Estimated by a model fitted to DFT

Within ML-predicted r²SCAN+rVV10, Sb(01-15) [R-3m] grown on Ni₃P(101) [I-4] is found to have a work of separation (WoS) of 1.9 J/m2.

PbBrF(001) [P4/nmm] grown on TiO₂(101) [P4₂/mnm] was studied in ML-predicted r²SCAN+rVV10, where its work of separation (WoS) equals 0.3 J/m2.

Within ML-predicted r²SCAN+rVV10, Yb(100) [Fm-3m] grown on PbTe(100) [Fm-3m] (remark: this method failed a lab check: work of separation) is found to have a work of separation (WoS) of 1.3 J/m2.

Within ML-predicted r²SCAN+rVV10, ScPt₃(100) [Pm-3m] grown on HfB₂(0001) [P6/mmm] is found to have a work of separation (WoS) of 6.4 J/m2.

Within ML-predicted r²SCAN+rVV10, Ti₃B₄(001) [Immm] grown on ScVO₄(101) [I4₁/amd] (remark: this method failed a lab check: work of separation) is found to have a work of separation (WoS) of 2.3 J/m2.

Ta₂N(11-2-1) [P-31m] grown on W₅Si₃(101) [I4/mcm] was studied in ML-predicted r²SCAN+rVV10, where its work of separation (WoS) equals 4.7 J/m2.

Within ML-predicted r²SCAN+rVV10, WSi₂(001) [I4/mmm] grown on K₂HgO₂(001) [I4/mmm] (remark: this method failed a lab check: work of separation) is found to have a work of separation (WoS) of 0.4 J/m2.

Within ML-predicted r²SCAN+rVV10, a Ce(111) coating on SrO(001) (rock salt type) (remark: this method failed a lab check: a work of adhesion's change between two substrates) is found to have an interfacial cleavage energy of 1.1 J/m2.

BN(110) [F-43m] grown on HfO₂(101) [P4₂/nmc] was studied in ML-predicted r²SCAN+rVV10, where its work of separation (WoS) equals 1.2 J/m2.

Within ML-predicted r²SCAN+rVV10, I4/mmm WSi2(001) on I4/mcm Ir3Si(001) is found to have a work of separation (WoS) of 5.2 J/m2.

Within ML-predicted r²SCAN+rVV10, P63/mcm Sc5Si3(0001) on P-3m1 HfSe2(0001) (remark: this method failed a lab check: work of separation) is found to have a work of separation (WoS) of 1.5 J/m2.

TaP(103) [I4₁md] grown on Nb₂O₅(111) [C2/c] was studied in ML-predicted r²SCAN+rVV10 (remark: this method failed a lab check: work of separation), where its work of separation (WoS) equals 1.2 J/m2.

Within ML-predicted r²SCAN+rVV10, MoSi₂(001) [I4/mmm] grown on SrGa₄(112) [I4/mmm] is found to have a work of separation (WoS) of 2.1 J/m2.

Within ML-predicted r²SCAN+rVV10, Pnma IrGe(001) on P63/mmc Ti3Al(20-21) is found to have a work of separation (WoS) of 3.9 J/m2.

P21/c MoO2(100) on Pmc21 ScAlN2(100) [wurtzite (11-20)] was studied in ML-predicted r²SCAN+rVV10 (remark: this method failed a lab check: work of separation), where its work of separation (WoS) equals 2.9 J/m2.

Within ML-predicted r²SCAN+rVV10, Sr(111) on MgF2(100) (rutile structure) (remark: this method failed a lab check: a work of adhesion's change between two substrates) is found to have an interfacial cleavage energy of 0.4 J/m2.

Within ML-predicted r²SCAN+rVV10, I4/mcm Zr2Ni(101) on Cmcm HfSi2(010) is found to have a work of separation (WoS) of 4.2 J/m2.

Within ML-predicted r²SCAN+rVV10, a Pt(001) coating on CaCO₃(10−14) (calcite type) (remark: this method failed a lab check: a work of adhesion's change between two substrates) is found to have an interfacial cleavage energy of 0.8 J/m2.

Within ML-predicted r²SCAN+rVV10, LaMg₃(110) [Fm-3m] grown on Cs₂TeBr₆(100) [Fm-3m] (remark: this method failed a lab check: work of separation) is found to have a work of separation (WoS) of 0.6 J/m2.

Au(111) [Fm-3m] grown on Pt(110) [Fm-3m] was studied in ML-predicted r²SCAN+rVV10, where its work of separation (WoS) equals 2.9 J/m2.

Im-3m Mo(110) on Fd-3m Ti2C(110) was studied in ML-predicted r²SCAN+rVV10, where its work of separation (WoS) equals 4.2 J/m2.

a Co(0001) coating on MgF₂(100) (rutile type) was studied in ML-predicted r²SCAN+rVV10 (remark: this method failed a lab check: a work of adhesion's change between two substrates), where its interfacial cleavage energy equals 0.4 J/m2.

a Sr(001) coating on SrF₂(110) (fluorite type) was studied in ML-predicted r²SCAN+rVV10 (remark: this method failed a lab check: a work of adhesion's change between two substrates), where its interfacial cleavage energy equals 0.5 J/m2.

Fe(110) on ZrC(110) (rock salt structure) was studied in ML-predicted r²SCAN+rVV10 (remark: this method has passed no lab check, and failed one on pairs that react), where its interfacial cleavage energy equals 4.5 J/m2.

a Mo(110) coating on Si-terminated W₅Si₃(110) (W5Si3 type) was studied in ML-predicted r²SCAN+rVV10 (remark: this method has passed no lab check, and failed one on pairs that react), where its interfacial cleavage energy equals 4 J/m2.

Within ML-predicted r²SCAN+rVV10, Cu₃Al(001) [Pmmn] grown on Nb(100) [Im-3m] is found to have a work of separation (WoS) of 3.4 J/m2.

Within ML-predicted r²SCAN+rVV10, ZnAl₂Se₄(100) [I-4] grown on FeS₂(100) [Pa-3] is found to have a work of separation (WoS) of 0.5 J/m2.

Au(100) [Fm-3m] grown on TaAs₂(20-1) [C2/m] was studied in ML-predicted r²SCAN+rVV10, where its work of separation (WoS) equals 2 J/m2.

Within ML-predicted r²SCAN+rVV10, a Mo(110) coating on MoSi₂(101) (molybdenum disilicide type) (remark: this method has passed no lab check, and failed one on pairs that react) is found to have an interfacial cleavage energy of 4.4 J/m2.

DyH₂(111) [Fm-3m] grown on NiSi₂(110) [Fm-3m] was studied in ML-predicted r²SCAN+rVV10, where its work of separation (WoS) equals 2.1 J/m2.

a Cr(110) coating on SiC(10−10) (4H structure) was studied in ML-predicted r²SCAN+rVV10 (remark: this method failed its lab check), where its interfacial cleavage energy equals 3.5 J/m2.

Pt₂Ge(10-11) [P-62m] grown on HgCdO₂(100) [C2/m] was studied in ML-predicted r²SCAN+rVV10 (remark: this method failed a lab check: work of separation), where its work of separation (WoS) equals 1.4 J/m2.